# Neural-network predictions for possibly hypothetical materials (not simulated directly)

[ML-r2SCAN meta-GGA] Ga7Pt3Li2O2 (001) (Pmma, #51): E_ads(H) from r2SCAN = -0.39 eV
[ML-RPBE] GaIn8Ag3 (110) (Pm-3m, #221): adsorption energy of OH calculated with the RPBE functional = -0.04 eV
[ML-RPBE] K3La2ScSe6 (C2/m), (100) surface: adsorption energy of CH3 calculated with the RPBE functional = 1.90 eV
[an ML model of the study of adsorption in HSE06 (starting from r2SCAN's structures)] Co4Al2Ge5 (R-3m), (0001) surface: Ead of O using HSE06 = 0.90 eV
[ML-RPBE] SnNiCuLaSb (001) (I-4m2, #119): ΔE_Cl (RPBE) = -1.68 eV
[an ML model of the study of adsorption in HSE06 (starting from r2SCAN+rVV10's structures)] PtTiSi (010) (Cmcm, #63): Ead of O using HSE06 = -0.35 eV
[an ML model of the study of adsorption in HSE06+D4 (starting from r2SCAN's structures)] ordered Ba0.25Ca0.75O (021) (Cmmm, #65): HSE06+D4 adsorption energy of fluorine = 0.57 eV
[ML-RPBE] Ga13Cr3 (120) (Amm2, #38): ΔE_O (RPBE) = -0.54 eV
[an ML model of the study of adsorption in HSE06 (starting from r2SCAN's structures)] Ca2P2O7 (010) (P-1, #2): Ead of O using HSE06 = 3.11 eV
[an ML model of the study of adsorption in HSE06 (starting from r2SCAN's structures)] NiCoC2 (100) (Amm2, #38): ΔE_ads(CO) at the HSE06 level = -1.47 eV
[an ML model of the study of adsorption in HSE06 (starting from r2SCAN+rVV10's structures)] MgTi4Se8 (C2/m), (110) surface: ΔE_ads(CO) at the HSE06 level = -0.61 eV
[ML-r2SCAN meta-GGA] Al2Nb5Sb (210) (I4/mcm, #140): E_ads(S) from r2SCAN = -3.53 eV